Rough figures, taken from calculations and perturbed at random.

Note on the (C_O–Mg_Al) defect complex in sapphire (Al₂O₃): binding energy (positive if they attract) (between neutral defects) with approximate HSE06 is about 2.86 eV.
In this work, the work of separation for Pnma NiSi(001) on P4/mmm FePt(001) at the approximate r²SCAN+rVV10 level is about 4.0 J/m².
Entry for the SrO-terminated SrTiO₃(001) (cubic perovskite type)–TiAl(101) interface (remark: the interface didn't stay intact; this method failed a lab check: a work of adhesion's change between two substrates): approximate r²SCAN+rVV10 work of separation = 1.1 J/m².
Turning to W Σ3(111) with S_W at the tight GB site (2× cell), the approximate r²SCAN (VASP, on a learned potential's structure, cutoff ev: 450, mesh ang: 32, semicore: True) segregation energy per defect amounts to about -2.4 eV.
Q: What is the approximate r2SCAN transition level above valence band (+8/+6) for the (C_O–C_O) defect complex in monoclinic ordered Hf₀.₅Zr₀.₅O₂ (Pc, no. 7, ordered alloy) (remark: the host may rearrange around C_O–C_O(+8); C_O–C_O(+8) may not be converged; the host may rearrange around C_O–C_O(+6); C_O–C_O(+6) may not be converged; a level of C_O–C_O may be missing)? A: 0.64 eV.
The predicted binding energy (positive if they attract) (between neutral defects) for the (Cl_O–Y_Zr) defect complex in m-ZrO₂, using approximate HSE06, is 4.93 eV.
The table lists the approximate r2SCAN segregation energy (from the interior of Si0.5Ge0.5) for As_Ge or As_Si at the Si₀.₅Ge₀.₅/Si(111) interface (1.95×10¹⁴ cm⁻²) (remark: the alloy is an ordered stand-in) as about -0.1 eV.
At the approximate r2SCAN level, the energy relative to the main interface site (in place of Ga, in the interior of GaAs) for Fe in place of Ga or In at the interface of In0.25Ga0.75As on GaAs(001) (1.56×10¹⁴ per cm²) is 0.2 eV.
The table lists the approximate r²SCAN+rVV10 with HSE06 band edges valence offset (film less substrate) for a tetragonal SnO₂(100)/trigonal HfSe₂(0001) heterostructure as -2.71 eV.
As for interstitial Sn diffusion in monoclinic HfO₂ (P2₁/c, no. 14, neutral charge state), the migration barrier (along [1 0 1]) with approximate r2SCAN comes out at about 1.94 eV.
For Al on Zr's site next to Sr on Zr's site in monoclinic ZrO2 (P21/c) (remark: the host may rearrange around Al_Zr–Sr_Zr(-1)), the transition level above valence band (-1/-3) expected from approximate HSE06 is about 1.83 eV.
Using approximate r2SCAN, we find that the vacancy formation energy for vacancy-assisted diffusion of substitutional Mo on Al sites in Al is 0.97 eV.
Question: For Mn in place of Al or Ga at the interface of Al0.25Ga0.75N on GaN(0001) (2.85×10¹⁴ per cm²), what is the segregation energy (from the interior of Al0.25Ga0.75N) in approximate r2SCAN? Answer: -0.07 eV.
Using approximate r2SCAN, we find that the segregation energy at the deepest site for Ga in Cu at 550 K is about -0.1 eV.
Using approximate r2SCAN, we find that the solute-vacancy binding energy (positive if they attract) for Pd migration by the vacancy mechanism in Rh (Fm-3m, fcc, on Rh's site, paired with a vacancy of Rh) is 0.2 eV.
